monoclinic Sn<sub>3</sub>Cd<sub>2</sub>ZnAsP<sub>5</sub> (space group No. 7), Cd<sub>Zn</sub>, at the defect's most favorable μ limit by ML-r2SCAN with HSE06 band edges (remark: further charges may be stable) → formation energy with the Fermi level at midgap -0.04 eV
BaSrO2 (space group R-3m), interstitial H by an ML model of the study of a defect (r2SCAN, against HSE06's band edges, with one trapped carrier's self-interaction removed) (remark: further charges may be stable) → formation energy of the defect with the Fermi level at mid-gap, under growth conditions that favour it 0.50 eV
rhombohedral PaAlPb<sub>2</sub>O<sub>6</sub> (space group No. 146), C<sub>O</sub> by an ML model of the study of a defect (r2SCAN, against HSE06's band edges) (remark: further charges may be stable) → formation energy of the defect with the Fermi level at mid-gap, under growth conditions that favour it 5.43 eV
monoclinic Ga<sub>2</sub>Cu<sub>2</sub>TeS<sub>3</sub> (space group No. 5), Zn<sub>Ga</sub>, at the defect's most favorable μ limit by ML-r2SCAN with HSE06 band edges (remark: further charges may be stable) → formation energy with the Fermi level at midgap 0.11 eV
Be6Pd3Se6S2O (space group I4/mmm), S vacancy, in the growth that favours it most by ML-r2SCAN+rVV10 with HSE06 band edges (remark: further charges may be stable) → formation energy with the Fermi level at midgap 2.31 eV
monoclinic CdAg<sub>4</sub>Ge<sub>2</sub>S<sub>7</sub> (space group No. 9), Cl<sub>i</sub> by an ML model of the study of a defect (r2SCAN, against HSE06's band edges) (remark: further charges may be stable) → formation energy of the defect with the Fermi level at mid-gap, under growth conditions that favour it 1.66 eV
rhombohedral InZnAsSe (space group No. 160), H<sub>i</sub> by an ML model of the study of a defect (r2SCAN+rVV10, against HSE06's band edges) (remark: further charges may be stable) → formation energy of the defect with the Fermi level at mid-gap, under growth conditions that favour it 1.51 eV
rhombohedral SbGeSe<sub>3</sub> (space group No. 148), Cl<sub>Se</sub>, at the defect's most favorable μ limit by ML-r2SCAN+rVV10 with HSE06 band edges (remark: further charges may be stable) → formation energy with the Fermi level at midgap 0.72 eV